interface of Ga₀.₁₂₅Al₀.₈₇₅Sb with In₀.₈₇₅Ga₀.₁₂₅As₀.₈₇₅P₀.₁₂₅, pseudomorphic on InP(110) by ML-HSE06 + SOC => predicted energy gap of Al₀.₈₇₅Ga₀.₁₂₅Sb 0.82 eV
interface of In₀.₆₈₇₅Ga₀.₃₁₂₅As₀.₈₁₂₅Sb₀.₁₈₇₅ with In₀.₈₇₅Ga₀.₁₂₅As₀.₈₁₂₅P₀.₁₈₇₅, pseudomorphic on AlAs₀.₁₂₅Sb₀.₈₇₅(110) by ML-HSE06 + SOC => predicted energy gap of In₀.₆₈₇₅Ga₀.₃₁₂₅As₀.₈₁₂₅Sb₀.₁₈₇₅ 0.135 eV
interface of In₀.₂₅Ga₀.₇₅As₀.₁₂₅Sb₀.₈₇₅ with In₀.₂₅Al₀.₇₅As₀.₃₇₅Sb₀.₆₂₅, pseudomorphic on InP(001) by ML-HSE06 + SOC => predicted energy gap of In₀.₂₅Ga₀.₇₅As₀.₁₂₅Sb₀.₈₇₅ 0.412 eV
interface of GaAs with GaP, pseudomorphic on Al₀.₈₁₂₅Ga₀.₁₈₇₅P(001) by ML-HSE06 + SOC => predicted energy gap of GaAs 1.43 eV
interface of GaSb with AlSb₀.₂₅As₀.₇₅, pseudomorphic on InP(001) by ML-HSE06 + SOC => predicted energy gap of GaSb 0.66 eV
interface of Cd₀.₈₁₂₅Zn₀.₁₈₇₅S with AlAs, pseudomorphic on InAs₀.₉₃₇₅P₀.₀₆₂₅(110) by ML-HSE06 + SOC => predicted energy gap of Zn₀.₁₈₇₅Cd₀.₈₁₂₅S 1.64 eV
interface of In₀.₆₈₇₅Ga₀.₃₁₂₅As₀.₈₁₂₅P₀.₁₈₇₅ with Zn₀.₂₅Cd₀.₁₈₇₅Mg₀.₅₆₂₅Se, pseudomorphic on InP(001) by ML-HSE06 + SOC => predicted energy gap of In₀.₆₈₇₅Ga₀.₃₁₂₅As₀.₈₁₂₅P₀.₁₈₇₅ 0.66 eV
Al0.375Ga0.625As/Si0.09375Ge0.78125Sn0.125 on In0.625Al0.375As(001) by ML-HSE06 + SOC => predicted energy gap of Al₀.₃₇₅Ga₀.₆₂₅As 1.02 eV
interface of Ga₀.₁₂₅In₀.₈₇₅As with Ga₀.₈₁₂₅Al₀.₁₈₇₅As, pseudomorphic on Al₀.₁₂₅Ga₀.₈₇₅As(001) by ML-HSE06 + SOC => predicted energy gap of In₀.₈₇₅Ga₀.₁₂₅As 0.383 eV
interface of GaSb₀.₅P₀.₅ with Al₀.₆₂₅In₀.₃₇₅As, pseudomorphic on GaAs(001) by ML-HSE06 + SOC => predicted energy gap of GaP₀.₅Sb₀.₅ 1.25 eV
interface of Ge₀.₇₅Si₀.₂₅ with Ge₀.₅₆₂₅Si₀.₄₃₇₅, pseudomorphic on Si(001) by ML-HSE06 + SOC => predicted energy gap of Si₀.₂₅Ge₀.₇₅ 0.61 eV
interface of Ga₀.₃₁₂₅Al₀.₆₈₇₅As with Ga₀.₅In₀.₅As, pseudomorphic on GaAs₀.₆₈₇₅Sb₀.₃₁₂₅(001) by ML-HSE06 + SOC => predicted energy gap of Al₀.₆₈₇₅Ga₀.₃₁₂₅As 1.75 eV